Surrogate-model predictions

At the surrogate r2SCAN+rVV10 level, Re(0001)/LaAlO3(10−14) (remark: this method failed a lab check: a work of adhesion's change between two substrates) shows a W_sep of 1.5 J/m2.
According to surrogate r2SCAN+rVV10, a hexagonal Hf(10-10)/cubic GaP(110) junction (remark: this method failed a lab check: work of separation) has a W_sep of 2.87 J/m2.
At the surrogate r2SCAN+rVV10 level, a cubic CoSi(100)/tetragonal Zr9S2(001) junction shows a W_sep of 3.84 J/m2.
According to surrogate r2SCAN+rVV10, a cubic BaS(100)/rhombohedral YOF(0001) junction has a W_sep of 0.35 J/m2.